Estimates, from a fitted model

ML-estimated highest phonon frequency [cm⁻¹]
Ge6PbO9F8 | 920
cubic SnTe2 (Fm-3m, No. 225) | 146
Zn5Na2As4 | 233
La9PrTaMo3O24 | 824
Ru2YbSi2 | 431
cubic Na1.76Ni0.24O (Pn-3m, No. 224) | 488
TaI2S | 392
BaBiSeF3 | 373
Bi4Sc3Y7O21 | 685
CsGaI4 | 212
NiNb2Ca3O9 | 816
K3B6Pt9O13 | 1329
SrGd2In4NiO11 | 681
BiFe3B4O12 | 1289
AlZr3PO10 | 1014
RbSbGe3O9 (P-6c2) | 963